Learned estimates of DFT results for real and hypothetical materials:

[ML-r²SCAN+rVV10 with HSE06 band edges] film of cubic NaCl(110) on cubic CdSe(110): ΔEv (NaCl relative to CdSe) = -2.49 eV
[ML-r²SCAN] Ba₂PtSe (space group R-3m): ion-clamped dielectric constant = 7.17